Approximate values: calculated results with some random noise added.

With approximate HSE06 hybrid DFT, the migration barrier (in all three dimensions) for He migration by the interstitial mechanism in LiTaO3 (R3c, rhombohedral, charge 0) is 1.0 eV.
Result for diffusion of Al-site Ge via Al vacancies in aluminum oxide (Al2O3) (R-3c, corundum, q=-2), approximate r2SCAN meta-GGA level, migration barrier (within the (0 0 1) plane): 2.4 eV.
Going by approximate r2SCAN meta-GGA, the migration barrier (along [0 0 1]) for diffusion of interstitial Br in stannic oxide (SnO2) (P4_2/mnm, rutile, q=+1) should be about 0.41 eV.
Entry for diffusion of O-site F via O vacancies in stannous oxide (SnO) (P4/nmm, tetragonal, q=+1): approximate HSE06 hybrid DFT migration barrier (within the (0 0 1) plane) = 1.36 eV.
The approximate r2SCAN meta-GGA value of the migration barrier (within the (1 0 0) plane) for In migration by the interstitial mechanism in ZrO2 (P21/c, monoclinic, charge +1) is 1.61 eV.
According to approximate HSE06 hybrid DFT, the migration barrier (within the (0 0 1) plane) for diffusion of O-site S via O vacancies in titania (TiO2) (P4_2/mnm, rutile, q=+2) equals about 1.3 eV.
Note that the approximate r2SCAN meta-GGA migration barrier (within the (0 0 1) plane) for Cr migration by the interstitial mechanism in BN (P63/mmc, hexagonal, charge 0) (remark: At the highest saddle the closed shell isn't the lowest electronic state; If the spin changes on the way, to 4 unpaired electrons, the barrier in r2SCAN could be as low as 0.35 eV; If the spin changes on the way, to 4 unpaired electrons, the barrier in HSE06 could be as low as 0.19 eV; If the spin changes on the way, to 2 unpaired electrons, the barrier in r2SCAN in the smaller cell could be as low as 1.31 eV) is about 2.02 eV.
Modelling diffusion of interstitial Be in tungsten disulphide (WS2) (P6_3/mmc, bulk 2H, q=+2) with approximate r2SCAN meta-GGA, one finds that the migration barrier (within the (0 0 1) plane) is 0.98 eV.
Approximate r2SCAN meta-GGA migration barrier (along [0 1 0]) for diffusion of Zr-site Ga via Zr vacancies in zirconium dioxide (ZrO2) (P2_1/c, monoclinic, q=-5) (remark: The guest and the vacancy have formal charges of one sign, so they may repel, and be kept together only by the definition): 2.60 eV.
Next is diffusion of interstitial Fe in cadmium telluride (CdTe) (q=+2, unpaired electrons: 4) (remark: The search reached its limit of time before it had tried every likely hop, so a lower path is likelier than usual), where approximate r2SCAN meta-GGA puts the migration barrier (in all three dimensions) at about 1.16 eV.
For reference, the approximate r2SCAN meta-GGA migration barrier (within the (0 0 1) plane) for diffusion of interstitial Fe in molybdenum disulphide (MoS2) (P6_3/mmc, bulk 2H, q=0, unpaired electrons: 2) (remark: By the program's test, r2SCAN's top is a crossing of two electronic states, and not a smooth saddle; In r2SCAN, at the highest saddle, 1.0 electrons are in levels that lie above the host's conduction edge or under 0.15 eV below it, so they may be the host's, and the defect may not hold this charge there) is about 0.51 eV.
The table lists the approximate r2SCAN meta-GGA migration barrier (in all three dimensions) for diffusion of interstitial Si in gallium(III) arsenide (GaAs) (q=0) as about 0.92 eV.
The short answer is that the approximate r2SCAN meta-GGA migration barrier (in all three dimensions) for diffusion of interstitial C in tungsten (W) is about 1.27 eV.
As for N migration by the vacancy mechanism in WSe2 (P63/mmc, bulk 2H, on Se's site, paired with a vacancy of Se, charge -1), the migration barrier (within the (0 0 1) plane) with approximate r2SCAN meta-GGA comes out at about 3.08 eV.
Estimated migration barrier (along [0 1 0]) for diffusion of interstitial Zr in gallium(III) oxide (Ga2O3) (C2/m, β-phase, q=+4) (remark: In r2SCAN a form with the displaced host atom further from the guest, or the host further rearranged, lies up to 0.2 eV below the lowest compact form) (approximate HSE06 hybrid DFT): about 1.8 eV.
The approximate HSE06 hybrid DFT result for the migration barrier (in all three dimensions) of diffusion of interstitial Li in zinc telluride (ZnTe) (q=+1) is about 0.13 eV.
Approximate r2SCAN meta-GGA puts the migration barrier (in all three dimensions) for Co migration by the interstitial mechanism in CaF2 (Fm-3m, fluorite-type, charge +2, unpaired electrons: 3) (remark: By the program's test, r2SCAN's top is a crossing of two electronic states, and not a smooth saddle) at 2.82 eV.
